Estimates, from a fitted model

For each compound: ML-estimated lattice thermal conductivity [W m⁻¹ K⁻¹]; ML-estimated volume per atom [Å³]; ML-estimated Debye temperature [K]
LuPtMg = 3.4 20.3 210
Sb6CuPt = 2.2 26.1 220
Mg4Se5Sm = 3.1 22.3 300
NiCoGe = 4.2 11.70 370
CdGa4P4S = 19 21.1 370
Ce0.91Fe3.92Os0.08Sb11.97 (Im-3) = 1.5 22.3 300
Cu0.75Ag0.25InTe2 = 2.2 30.3 180
Pb0.93Sn0.07S = 1.3 26.1 200
TaPdGa = 7.6 15.63 290
Ni0.17Nb0.68CoSb = 3.6 17.12 350
PdSb6Pt = 1.9 25.0 220
Sr3Si2N4 = 3.8 16.13 420
SrTe2Cu2 = 1.0 24.7 190
In2CuTe4 = 2.3 31.7 180
K2SiAs2 = 1.3 29.4 200
Ca14Sn3As12 = 1.4 25.9 290
TaCdRh = 5.3 17.03 270
Zn3In2Te6 (C2) = 2.6 31.0 190
Ag3SnAs7 = 0.9 22.3 230
LiSe = 1.3 19.82 260
CePt0.264Sc0.616Sb = 2.7 27.1 210
RuGe0.15Sb2Te0.85 = 1.3 23.7 250
EuBe2As2 = 10 18.59 350
Ge0.5Si1.5Ni = 15 13.66 420